ML-r2SCAN with HSE06 band edges predicts that a Sr atom occupying an Ag lattice site in Ag2In2Se3S (P-1, triclinic) (remark: further charges may be stable) has an E(+1/0) - E_VBM of 1.16 eV.

ML-r2SCAN with HSE06 band edges gives a Cl atom occupying an O lattice site in Ba2YSbO6 (Fm-3m, cubic) (remark: further charges may be stable) an E(+1/0) - E_VBM of 4.54 eV.

ML-HSE06 gives a Zn atom occupying a Cu lattice site in Cu2CdSiTe4 (I-42m, tetragonal) (remark: further charges may be stable) an E(+1/0) - E_VBM of 1.30 eV.

ML-r2SCAN with HSE06 band edges gives an Al atom occupying a Zn lattice site in Zn4SeS3 (R3m, rhombohedral) (remark: further charges may be stable) an E(+1/0) - E_VBM of 2.71 eV.

ML-HSE06 predicts that Cr on Sb's site in CaSb2O6 (P-31m) (remark: further charges may be stable) has an E(+1/0) - E_VBM of 0.90 eV.

ML-r2SCAN with HSE06 band edges gives a Si atom occupying an Al lattice site in CaAlF5 (calcium pentafluoroaluminate) (C2/c, monoclinic) (remark: further charges may be stable) an E(+1/0) - E_VBM of 7.63 eV.

ML-r2SCAN with HSE06 band edges gives a Ca interstitial in Ca2Si (dicalcium silicide) (Pnma, orthorhombic) (remark: further charges may be stable) an E(+1/0) - E_VBM of 0.68 eV.

ML-r2SCAN with HSE06 band edges predicts that a Zr atom occupying a Sc lattice site in YSc3Se6 (P2_1/m, monoclinic) (remark: further charges may be stable) has an E(+1/0) - E_VBM of 1.13 eV.

ML-HSE06 predicts that a vacant B site in Rb3B6O10Cl (R3m, rhombohedral) (remark: further charges may be stable) has an E(+1/0) - E_VBM of 1.92 eV.

ML-HSE06 gives a Br interstitial in KTl3Br4 (Cmmm, orthorhombic) (remark: further charges may be stable) an E(+1/0) - E_VBM of 0.65 eV.

ML-HSE06 gives S on P's site in SrIn2AsP (P-3m1) (remark: further charges may be stable) an E(+1/0) - E_VBM of 0.76 eV.

ML-r2SCAN with HSE06 band edges gives Cl on O's site in GeO2 (Pbcn) (remark: further charges may be stable) an E(+1/0) - E_VBM of 3.95 eV.

ML-r2SCAN with HSE06 band edges predicts that an Al atom occupying a Mg lattice site in Rb2MgSiTeSe3 (Cm, monoclinic) (remark: further charges may be stable) has an E(+1/0) - E_VBM of 2.18 eV.

ML-HSE06 predicts that a vacant Sc site in MgScInCl6 (P-31c, trigonal) (remark: further charges may be stable) has an E(+1/0) - E_VBM of 0.32 eV.

ML-r2SCAN with HSE06 band edges gives an In atom occupying a Cd lattice site in Cd4Se3S (P-43m, cubic) (remark: further charges may be stable) an E(+1/0) - E_VBM of 1.63 eV.

ML-r2SCAN with HSE06 band edges predicts that Eu on Mg's site in Ag2MgSiSe4 (I-4) (remark: further charges may be stable) has an E(+1/0) - E_VBM of 0.66 eV.